Estimates for ideal, clean interfaces

surrogate r2SCAN+rVV10 run on NbRh3(111) with a Dy(0001) overlayer finished: work of separation = 3.9 J m⁻²
surrogate r2SCAN+rVV10 run on Pm-3m MgAu(110) on Pnnm NiSb2(010) finished: work of separation = 1.3 J m⁻²
surrogate r2SCAN+rVV10 run on Lu2WO6(001) with a Cu3NbS4(110) overlayer finished: work of separation = 1.2 J m⁻²
surrogate r2SCAN+rVV10 run on BaTe2(112) with a Bi2MgO6(110) overlayer finished: work of separation = 1.7 J m⁻²
surrogate r2SCAN+rVV10 run on Mo5Ge3(100) with a NbGe2(10-10) overlayer finished: work of separation = 2.7 J m⁻²
surrogate r2SCAN+rVV10 run on Fm-3m InTe(111) on Fm-3m TiN(100) finished: work of separation = 0.8 J m⁻²
surrogate r2SCAN+rVV10 run on Ir(001) coating on Co-terminated CoSi(111) (FeSi structure) (remark: this method has passed no lab check, and failed one on pairs that react) finished: work of separation = 4.8 J m⁻²
surrogate r2SCAN+rVV10 run on CoGa3(100) with a ZrAl3(001) overlayer finished: work of separation = 2.8 J m⁻²
surrogate r2SCAN+rVV10 run on Ga(111) with a Mo2C(101) overlayer finished: work of separation = 3.3 J m⁻²
surrogate r2SCAN+rVV10 run on Fm-3m Fe3Si(111) on Fd-3m Ge(111) (remark: this method failed a lab check: work of separation) finished: work of separation = 3.2 J m⁻²
surrogate r2SCAN+rVV10 run on InPO4(010) with a tetragonal HfO2(100) overlayer finished: work of separation = 1.2 J m⁻²
surrogate r2SCAN+rVV10 run on Au(001) coating on YTaO4(010) (M′-fergusonite structure) (remark: this method failed a lab check: a work of adhesion's change between two substrates) finished: work of separation = 0.6 J m⁻²
surrogate r2SCAN+rVV10 run on 4H SiC(10-10) with a Ti8C5(01-15) overlayer (remark: this method failed a lab check: work of separation) finished: work of separation = 4.6 J m⁻²
surrogate r2SCAN+rVV10 run on CaPtO3(011) with a cubic TaN(100) overlayer (remark: this method failed a lab check: work of separation) finished: work of separation = 3.5 J m⁻²
surrogate r2SCAN+rVV10 run on Ta2N(10-10) with an Ag(110) overlayer finished: work of separation = 2.4 J m⁻²
surrogate r2SCAN+rVV10 run on ThTe(111) with a tetragonal MoO2(100) overlayer finished: work of separation = 3.1 J m⁻²
surrogate r2SCAN+rVV10 run on Fm-3m LaSe(100) on Fd-3m ZnAl2S4(100) (remark: this method failed a lab check: work of separation) finished: work of separation = 1 J m⁻²
surrogate r2SCAN+rVV10 run on Ga2AsP(001) [zincblende (100)] with a LiCl(100) overlayer finished: work of separation = 0.3 J m⁻²
surrogate r2SCAN+rVV10 run on Ho(0001) with a ScPt(111) overlayer finished: work of separation = 3.3 J m⁻²
surrogate r2SCAN+rVV10 run on NbPd3(112) with a SiTe2(0001) overlayer finished: work of separation = 2 J m⁻²
surrogate r2SCAN+rVV10 run on Al(100) with a NbSi2(0001) overlayer finished: work of separation = 2.7 J m⁻²
surrogate r2SCAN+rVV10 run on R-3 NiTiO3(0001) on P-3m1 ZrSe2(0001) finished: work of separation = 0.7 J m⁻²
surrogate r2SCAN+rVV10 run on Na(110) coating on LaPO4(010) (monazite structure) (remark: this method failed a lab check: a work of adhesion's change between two substrates) finished: work of separation = 0.5 J m⁻²
surrogate r2SCAN+rVV10 run on BaWO4(001) with an Au(100) overlayer (remark: this method failed a lab check: work of separation) finished: work of separation = 0.5 J m⁻²
surrogate r2SCAN+rVV10 run on Mg(0001) on TiO2-ended BaTiO3(001) (cubic perovskite structure) (remark: this method failed a lab check: a work of adhesion's change between two substrates) finished: work of separation = 1.6 J m⁻²
surrogate r2SCAN+rVV10 run on Ag(111) with a LuMg(100) overlayer finished: work of separation = 2.5 J m⁻²
surrogate r2SCAN+rVV10 run on Fm-3m LaSb(100) on Fm-3m LiI(100) (remark: this method failed a lab check: work of separation) finished: work of separation = 0.3 J m⁻²
surrogate r2SCAN+rVV10 run on Sr2Sn(001) with a NbP(101) overlayer (remark: this method failed a lab check: work of separation) finished: work of separation = 1.7 J m⁻²
surrogate r2SCAN+rVV10 run on MoSe2(0001) with a NdSe(100) overlayer (remark: this method failed a lab check: work of separation) finished: work of separation = 0.6 J m⁻²
surrogate r2SCAN+rVV10 run on K3AuO(110) with a Pd3S(001) overlayer (remark: this method failed a lab check: work of separation) finished: work of separation = 1.5 J m⁻²
surrogate r2SCAN+rVV10 run on Bi2O2Se(101) with a GeS(100) overlayer finished: work of separation = 0.4 J m⁻²
surrogate r2SCAN+rVV10 run on Gd2BiO2(101) with a PrHg(110) overlayer finished: work of separation = 1.6 J m⁻²